Estimates for ideal, clean interfaces

ScGe(010) [Cmcm]/Zr5Si3(10-10) [P63/mcm] junction / ML-r²SCAN+rVV10 / work of separation: 2.68 J/m²
P213 CoSi(110) on I-42d AgInSe2(101) / ML-r²SCAN+rVV10 (remark: this method failed a lab check: work of separation) / work of separation: 1.23 J/m²
MgTe(11-20) [P63mc]/KrF2(101) [I4/mmm] junction / ML-r²SCAN+rVV10 / work of separation: 3.71 J/m²
NbN(001) (rock salt type) with an Ir(001) overlayer / ML-r²SCAN+rVV10 (remark: this method has passed no lab check, and failed one on pairs that react) / work of separation: 4.18 J/m²